Estimates, from a fitted model

For each compound: ML-estimated Young modulus [GPa]; ML-estimated bulk modulus B [GPa]
Ti3Si0.27Sn0.73C2 287 173
Pd0.84Ta0.16 227 212
CaBa2SO6 144 109
Ti0.48V0.52C (Fm-3m) 484 261
LiVRu 117 104
Ba3MoN4 68 63
Ni2TaSi4 250 173
La2MgSi2 107 65
YZn11 147 87
Ti4VLi4N 91 68
Ca0.95Cl0.05Au 53 54
Ti5Al4 191 110
VPb3O 49.8 55
Na2ZrO4 100 74
Al0.8Co6.32W0.8096B0.0704 257 209
Cs0.04Na0.96PrO2 115 82
VCoO4 145 85
Nb1.6Co11.4 231 193
TiC0.96Ir0.04 456 244
PrFe1.5Si10.5 212 122